ML estimates for real and hypothetical materials (not simulated directly).

crystal & symmetry & system & method & result \\
\hline
Sr8Sc4Ga4O19 & Cm & at 300 K & ML-r2SCAN & isotopically pure κph 2.1 W/(m·K) \\
LiVCuO3 & P21 & at 300 K & ML-r²SCAN+U+rVV10 & isotopically pure κph 6 W/(m·K) \\
Ag3VS2Se2 & Cmm2 & - & ML-r²SCAN+rVV10 & directionally averaged lattice thermal conductivity κl at room temperature for a monoisotopic composition (Peierls–Boltzmann equation, r2SCAN) 1.0 W/(m·K) \\
CaTa2O4 & Pbcm & - & ML-r2SCAN & directionally averaged lattice thermal conductivity κl at room temperature for a monoisotopic composition (Peierls–Boltzmann equation, r2SCAN) 25 W/(m·K) \\
Cd2AlSbSe2 & P21 & temperature: 300 & ML-r2SCAN & directionally averaged lattice thermal conductivity κl at room temperature for a monoisotopic composition (Peierls–Boltzmann equation, r2SCAN) 4 W/(m·K) \\
Cu2ScAlO4 & P312 & 300 K & ML-r2SCAN & isotopically pure κph 17 W/(m·K) \\
Gd2Mg2O5 & P-3m1 & temperature: 300 & ML-r2SCAN & directionally averaged lattice thermal conductivity κl at room temperature for a monoisotopic composition (Peierls–Boltzmann equation, r2SCAN) 5 W/(m·K) \\
Ba2MnFeAg2S6 & C2/m & temperature: 300 & ML-r²SCAN+rVV10 & directionally averaged lattice thermal conductivity κl at room temperature for a monoisotopic composition (Peierls–Boltzmann equation, r2SCAN) 0.8 W/(m·K) \\
NdDyScAsBr6 & Cmmm & - & ML-r²SCAN+rVV10 & directionally averaged lattice thermal conductivity κl at room temperature for a monoisotopic composition (Peierls–Boltzmann equation, r2SCAN) 0.9 W/(m·K) \\
C12H10N2O4S & P-1 & - & ML-r2SCAN & directionally averaged lattice thermal conductivity κl at room temperature for a monoisotopic composition (Peierls–Boltzmann equation, r2SCAN) 1.5 W/(m·K) \\
BeSiAs2 & I-42d & temperature: 300 & ML-r²SCAN+rVV10 & directionally averaged lattice thermal conductivity κl at room temperature for a monoisotopic composition (Peierls–Boltzmann equation, r2SCAN) 135 W/(m·K) \\
Te2SO3 & P-1 & temperature: 300 & ML-r2SCAN & directionally averaged lattice thermal conductivity κl at room temperature for a monoisotopic composition (Peierls–Boltzmann equation, r2SCAN) 1.3 W/(m·K) \\
B2Te2S & R-3m & - & ML-r²SCAN+D4 & directionally averaged lattice thermal conductivity κl at room temperature for a monoisotopic composition (Peierls–Boltzmann equation, r2SCAN) 19 W/(m·K) \\
K4In3AlP4 & Pm & 300 K & ML-r2SCAN & isotopically pure κph 1.8 W/(m·K) \\
K4CdBi2 & R-3m & temperature: 300 & ML-r2SCAN & directionally averaged lattice thermal conductivity κl at room temperature for a monoisotopic composition (Peierls–Boltzmann equation, r2SCAN) 0.7 W/(m·K) \\
Ba3YCl3O12 & R32 & 300 K & ML-r2SCAN & isotopically pure κph 1.1 W/(m·K) \\